Machine-learning estimates, not calculations

ML-r2SCAN+rVV10 gives Fm-3m CoSi2(111) on R-3m RbLuO2(10-14) (remark: this method failed a lab check: work of separation) an ideal work of separation (W$_{sep}$) of 1.08 J/m².
ML-r2SCAN+rVV10 gives a film of Mo$_{2}$C(010) [Pbcn] on LaPb$_{3}$(110) [Pm-3m] an ideal work of separation (W$_{sep}$) of 2.39 J/m².
ML-r2SCAN+rVV10 gives a film of Mo$_{2}$GaC(0001) [P6$_{3}$/mmc] on MoB$_{2}$(01-12) [R-3m] an ideal work of separation (W$_{sep}$) of 4.53 J/m².
ML-r2SCAN+rVV10 gives a film of Hf(0001) [P6$_{3}$/mmc] on Pd$_{7}$Se$_{2}$(001) [P2$_{1}$/c] an ideal work of separation (W$_{sep}$) of 4.33 J/m².
ML-r2SCAN+rVV10 predicts that a film of ZrN(100) [Fm-3m] on TiAlN$_{2}$(001) [P4/mmm] [rock salt (100)] has an ideal work of separation (W$_{sep}$) of 1.57 J/m².
ML-r2SCAN+rVV10 predicts that Fm-3m TiN(100) on Cmcm Y3Ge4(001) has an ideal work of separation (W$_{sep}$) of 1.14 J/m².
ML-r2SCAN+rVV10 predicts that a film of Rh$_{2}$P(100) [Fm-3m] on YAg(110) [Pm-3m] has an ideal work of separation (W$_{sep}$) of 4.06 J/m².
ML-r2SCAN+rVV10 gives a film of YCu$_{5}$(0001) [P6/mmm] on Zr$_{5}$Al$_{3}$C(0001) [P6$_{3}$/mcm] an ideal work of separation (W$_{sep}$) of 3.52 J/m².
ML-r2SCAN+rVV10 gives Fm-3m Ag(100) on I-4 Zr3Te(100) an ideal work of separation (W$_{sep}$) of 2.03 J/m².
ML-r2SCAN+rVV10 predicts that P63/mmc Ti(10-11) on Cmcm Ta3N5(110) (remark: this method failed a lab check: work of separation) has an ideal work of separation (W$_{sep}$) of 4.08 J/m².
ML-r2SCAN+rVV10 predicts that a film of Ce(001) on B-terminated VB$_{2}$(0001) (remark: this method has passed no lab check, and failed one on pairs that react) has a separation work of 4.4 J/m².
ML-r2SCAN+rVV10 gives a film of Cu$_{2}$SnTe$_{3}$(010) [Imm2] on PrSF(001) [P4/nmm] (remark: this method failed a lab check: work of separation) an ideal work of separation (W$_{sep}$) of 0.33 J/m².
ML-r2SCAN+rVV10 predicts that P-3m1 Rb2PtC2(10-10) on R-3m Bi2GeTe4(0001) has an ideal work of separation (W$_{sep}$) of 0.35 J/m².
ML-r2SCAN+rVV10 predicts that a film of Sr$_{2}$TiO$_{4}$(001) [I4/mmm] on Cu$_{2}$CdSnS$_{4}$(001) [I-42m] has an ideal work of separation (W$_{sep}$) of 0.81 J/m².
ML-r2SCAN+rVV10 predicts that a film of Pt$_{3}$Ge(211) [I4/mcm] on Rh(111) [Fm-3m] has an ideal work of separation (W$_{sep}$) of 3.77 J/m².
ML-r2SCAN+rVV10 predicts that P21/c MoO2(010) on Pm-3m YPt3(111) has an ideal work of separation (W$_{sep}$) of 2.06 J/m².
ML-r2SCAN+rVV10 gives Cmcm Pd3Te2(010) on P-4m2 Ga2AsP(100) [zincblende (110)] (remark: this method failed a lab check: work of separation) an ideal work of separation (W$_{sep}$) of 1.03 J/m².
ML-r2SCAN+rVV10 predicts that a film of BN(0001) [P6$_{3}$/mmc] on Ge$_{2}$ON$_{2}$(100) [Cmc2$_{1}$] has an ideal work of separation (W$_{sep}$) of 0.44 J/m².
ML-r2SCAN+rVV10 predicts that P63/mmc Ti(0001) on P42/mnm TiO2(101) (remark: this method failed a lab check: work of separation) has an ideal work of separation (W$_{sep}$) of 3.77 J/m².
ML-r2SCAN+rVV10 gives a film of ZnGa$_{2}$O$_{4}$(110) [Fd-3m] on AgTaF$_{6}$(001) [P4$_{2}$/mcm] an ideal work of separation (W$_{sep}$) of 0.95 J/m².
ML-r2SCAN+rVV10 gives a film of Li(111) [Im-3m] on Mo$_{3}$B$_{2}$(110) [P4/mbm] an ideal work of separation (W$_{sep}$) of 3.11 J/m².
ML-r2SCAN+rVV10 predicts that a film of C(110) [Fd-3m] on LuNiSb(110) [F-43m] has an ideal work of separation (W$_{sep}$) of 3.16 J/m².
ML-r2SCAN+rVV10 predicts that a film of Au(110) [Fm-3m] on CsAuCl$_{3}$(112) [I4/mmm] (remark: this method failed a lab check: work of separation) has an ideal work of separation (W$_{sep}$) of 0.68 J/m².
ML-r2SCAN+rVV10 predicts that a film of Rh$_{2}$S$_{3}$(100) [Pbcn] on MgO(100) [Fm-3m] has an ideal work of separation (W$_{sep}$) of 0.58 J/m².
ML-r2SCAN+rVV10 predicts that a film of SiO$_{2}$(001) [P4$_{1}$2$_{1}$2] on Sb$_{2}$TeSe$_{2}$(0001) [R3m] has an ideal work of separation (W$_{sep}$) of 0.61 J/m².
ML-r2SCAN+rVV10 gives a film of Ni$_{3}$S$_{2}$(10-11) [R32] on NbGe$_{2}$(10-10) [P6$_{2}$22] an ideal work of separation (W$_{sep}$) of 2.04 J/m².
ML-r2SCAN+rVV10 gives a film of Ta$_{2}$N(10-10) [P-31m] on AsS$_{2}$(100) [P2$_{1}$] (remark: this method failed a lab check: work of separation) an ideal work of separation (W$_{sep}$) of 3.06 J/m².
ML-r2SCAN+rVV10 predicts that a film of CsAgO(100) [I4/m] on MgRh$_{2}$O$_{4}$(111) [Fd-3m] has an ideal work of separation (W$_{sep}$) of 1.25 J/m².
ML-r2SCAN+rVV10 gives a film of Ba(110) on Mo$_{5}$Si$_{3}$(101) (remark: this method has passed no lab check, and failed one on pairs that react) a separation work of 2.1 J/m².
ML-r2SCAN+rVV10 gives a film of CrB(111) [Cmcm] on TiAl(110) [P4/mmm] an ideal work of separation (W$_{sep}$) of 4.07 J/m².
ML-r2SCAN+rVV10 gives a film of TbZn(111) [Pm-3m] on ZrSiS(001) [P4/nmm] an ideal work of separation (W$_{sep}$) of 1.87 J/m².
ML-r2SCAN+rVV10 gives Pm-3m LaPd3(100) on Pna21 BiInO3(110) (remark: this method failed a lab check: work of separation) an ideal work of separation (W$_{sep}$) of 1.59 J/m².